Estimated by a model fitted to DFT

According to surrogate r2SCAN+rVV10, rhombohedral Ti₅Al₂C₃(0001) with a hexagonal TaB₂(101̄1) overlayer has a work of separation of 4.5 J/m².

According to surrogate r2SCAN+rVV10, rhombohedral LiCoO₂(0001) with an orthorhombic Ni₂Si(001) overlayer (remark: this method failed a lab check: work of separation) has a work of separation of 1.5 J/m².

According to surrogate r2SCAN+rVV10, Cmcm LaRh(111) on I41md TaAs(101) has a work of separation of 2.7 J/m².

At the surrogate r2SCAN+rVV10 level, orthorhombic Sr₃SiO(100) with a cubic Mo₃Ga(110) overlayer (remark: this method failed a lab check: work of separation) shows a work of separation of 2.4 J/m².